# Properties predicted by machine learning for possibly hypothetical materials

When the (101) LaY2SnN surface (P4/m) is calculated with ML-DFT-r2SCAN, the work function is 2.80 eV. We ran ML-DFT-r2SCAN on Gd2IrO5 (Immm) and found that its energy of formation is -2.56 eV/atom. When a TiH2/GaN(0001) Schottky contact is calculated with ML-r2SCAN with HSE06 band edges (remark: this method failed a lab check), the electron barrier is 0.82 eV. We ran ML-DFT-HSE06 on amorphous SiO2-Ta2O5-Sc2O3 (molar ratio 81:11.3:7.7) (remark: a learned potential made the glass) and found that its estimated gap with tail states is 5.27 eV. We ran ML-r2SCAN+rVV10 on amorphous Sc2O3-ZrO2 (molar ratio 44.9:55.1) (remark: a learned potential made the glass) and found that its density is 4.58 g/cm³. When Be2GaS2(FeS3) (Imma) is calculated with ML-DFT-r2SCAN, the static permittivity is 16.4. When amorphous Se66Sb22Te8Ge4 is calculated with ML-r2SCAN+rVV10 (remark: a learned potential made the glass), the density is 4.97 g/cm³. We ran ML-r2SCAN+rVV10 on ZrCu4As2P2 (R-3m) and found that its estimated band gap is 0.00 eV. We ran ML-r2SCAN+U on AgPdCO4 (Imma) and found that its bulk modulus is 106 GPa. When amorphous Ge34P10S44Te12 is calculated with ML-r2SCAN+rVV10 (remark: a learned potential made the glass), the formation energy is -0.13 eV/atom. When Cd(OH)2 (P-3m1) is calculated with ML-r2SCAN+rVV10, the mean electron mass is 0.34 m_e. We ran ML-DFT-r2SCAN on Ta6CuAsIr2Pd2 (C2/m) and found that its energy of formation is -0.41 eV/atom. When Hf6Ta19C21N6 (P-31m) is calculated with ML-DFT-r2SCAN, the plasma frequency is 4.49 eV. We ran ML-r2SCAN+rVV10 with HSE06 band edges on P63/mmc Tb(10-11) on Fm-3m HfO2(111) (remark: this method failed a lab check; 4f levels left out) and found that its electron barrier is 0.94 eV. When In0.5Ga0.5As0.0625Sb0.9375/ZnSe0.75Te0.25 on Zn0.875Cd0.125Se(001) is calculated with ML-HSE06+SOC (remark: this method failed a lab check), the electron barrier from the first layer into the second is 0.29 eV. We ran ML-r2SCAN+rVV10 with HSE06 band edges on cubic TiNiSn(110) deposited on cubic AlAs(110) and found that its valence offset (film less substrate) is 0.86 eV. We ran ML-r2SCAN+rVV10 on the (010) Cs2In2SiP4 surface (Ibam) and found that its ionization energy is 2.25 eV. When Ca4PtIn (P-1) is calculated with ML-DFT-r2SCAN, the estimated band gap is 0.00 eV. We ran ML-DFT-PBEsol on Ca2Ho3C6 (C2/m) and found that its phonon-limited resistivity at 300 K is 50 μΩ cm. When EuSm2O4 (Pnma) is calculated with ML-DFT-r2SCAN, the shear modulus is 57 GPa. When fluorine on the oxygen site in silver tantalate (AgTaO3) (R-3c) is calculated with ML-DFT-HSE06 (remark: further charges may be stable), the transition level above valence band (+1/0) is 3.44 eV. We ran ML-r2SCAN with HSE06 band edges on promethium on the magnesium site in monoclinic dibarium magnesium disilicate (in the growth that favours it most) (remark: further charges may be stable) and found that its formation energy with Fermi level in mid gap is 0.25 eV. We ran ML-DFT-r2SCAN on CaCoAgSn2 (I-4m2) and found that its plasma frequency is 3.07 eV. We ran an ML model of a dielectric-dependent hybrid+SOC on the interface of β-Al1.25In0.5Ga0.25O3 with β-Ga2O3 on a (001) β-Al0.5Ga1.5O3 substrate (remark: this method failed a lab check) and found that its electron barrier from the first layer into the second is -0.39 eV.